# Surrogate-model predictions for real and hypothetical materials (not first-principles results)

* InF₃ in Pnma, No. 62: ML-r²SCAN+SOC r2SCAN Eg w/ SOC 4.7 eV
* Ga₂SiSe₃ in Cc, No. 9: ML-r²SCAN+SOC r2SCAN Eg w/ SOC 1.4 eV